At the ML model of a dielectric-dependent hybrid with spin–orbit coupling level, BiAl0.75Lu0.25O3/LaScO3 on KNb0.25Sb0.75O3(001) (remark: this method failed a lab check) shows a hole barrier from the first layer into the second of 0.44 eV.